* Ge3N4 (P63/m), Si_N: ML-r2SCAN with HSE06 band edges (remark: further charges may be stable) ε(0/-1) − Ev 3.13 eV
* BaLa2In2O7 (P42/mnm), Mg_La: ML-HSE06 hybrid DFT (remark: further charges may be stable) ε(0/-1) − Ev 0.40 eV
* NbSe2Cl2 (P-1), H_i: ML-r2SCAN+rVV10 with HSE06 band edges (remark: further charges may be stable) ε(0/-1) − Ev 0.85 eV
* SiAs4Se8 (F-43m), Co_Se: ML-HSE06 hybrid DFT (remark: further charges may be stable) ε(0/-1) − Ev 0.65 eV